WSi2(110) contact to 1L ZrS2 by ML-r2SCAN+rVV10 with HSE06 band edges (remark: this method failed a lab check) → n-type Schottky barrier 0.38 eV
monolayer SnSe on TaS2 by ML-r2SCAN+rVV10 with HSE06 band edges (remark: this method failed a lab check) → n-type Schottky barrier 1.57 eV